ML estimates for known or invented materials (not first-principles results):

With ML-DFT-r2SCAN, we obtain for HfH2Te in R3m a hole effective mass mp* of 0.254 m_0.

With ML-r²SCAN with HSE06's shift, we obtain for Si₀.₇₇B₀.₂₃OxNy glass (N/(N+O) = 0.3) (remark: a learned potential made the glass; this method failed a lab check) an estimated optical band gap (Tauc) of 5.49 eV.

With ML-DFT-r2SCAN, we obtain for monoclinic Ca₄VCu₄P₇O₂₈ in No. 14 a hole effective mass mp* of 14.0 m_0.

With ML-r²SCAN+rVV10, we obtain for Si₀.₅₄La₀.₄₆O₁.₇₇ glass (remark: a learned potential made the glass) a dens. of 4.48 g/cm³.

With ML-r²SCAN+rVV10 with HSE06 band edges, we obtain for MgSc₂S₄(100) on a BaO₂(001) substrate a valence band discontinuity ΔEv (positive if higher in the film) of -0.26 eV.

Calculations on Li on Hg's site in Hg3ZnS4 in P-43m with ML-DFT-HSE06 (remark: further charges may be stable) yield a charge-state transition level (0/-1) referenced to the VBM of 0.03 eV.

With ML-r²SCAN+rVV10 with HSE06 band edges, we obtain for Al_Zn in monoclinic AgZnGaTe₃ in No. 8 (remark: further charges may be stable) a charge-state transition level (+1/0) referenced to the VBM of 0.95 eV.

Calculations on tetragonal Li₂HgGeTe₄ in No. 121 with ML-DFT-r2SCAN yield a bulk modulus B of 28.0 GPa.